Machine-learning estimates, not calculations

Pm-3m HoHg(110) on P4/nmm WO3(001) / ML-r2SCAN+rVV10 (remark: this method failed a lab check: work of separation) / work of separation per unit area: 2.41 J/m²
D03 Fe$_{3}$Si(110)/rhombohedral Ba$_{3}$As$_{2}$O$_{8}$(0001) / ML-r2SCAN+rVV10 (remark: this method failed a lab check: work of separation) / work of separation per unit area: 0.31 J/m²
P63/mmc NiAs(10-10) on Pmmn Ag3Sn(100) / ML-r2SCAN+rVV10 / work of separation per unit area: 1.34 J/m²
orthorhombic RuB$_{2}$(100)/hexagonal Zr$_{5}$Ge$_{3}$(0001) / ML-r2SCAN+rVV10 / work of separation per unit area: 3.48 J/m²
cubic LaMg(100)/orthorhombic SrHfO$_{3}$(101) / ML-r2SCAN+rVV10 (remark: this method failed a lab check: work of separation) / work of separation per unit area: 2.28 J/m²
Sn-terminated Ti$_{2}$SnC(0001)–Rh(001) interface / ML-r2SCAN+rVV10 (remark: this method has passed no lab check, and failed one on pairs that react) / interface separation energy: 4.31 J/m²
rhombohedral RbDyO$_{2}$(0001)/monoclinic Gd$_{3}$BiO$_{3}$(20$\bar{1}$) / ML-r2SCAN+rVV10 / work of separation per unit area: 0.66 J/m²
MgCu2-type YPt$_{2}$(111)/monoclinic MoO$_{2}$(10$\bar{1}$) / ML-r2SCAN+rVV10 / work of separation per unit area: 3.34 J/m²
trigonal HfTe$_{2}$(0001)/cubic YZn(110) / ML-r2SCAN+rVV10 / work of separation per unit area: 1.32 J/m²
MAX-phase V$_{2}$GaC(0001)/rosiaite-type PbSb$_{2}$O$_{6}$(11$\bar{2}$0) / ML-r2SCAN+rVV10 (remark: this method failed a lab check: work of separation) / work of separation per unit area: 4.4 J/m²
hexagonal Tb(10$\bar{1}$0)/orthorhombic VB(010) / ML-r2SCAN+rVV10 / work of separation per unit area: 3.9 J/m²
H-phase Ti$_{2}$AlN(0001)/SiC(111)A (F$\bar{4}$3m) / ML-r2SCAN+rVV10 (remark: this method failed a lab check: work of separation) / work of separation per unit area: 5.23 J/m²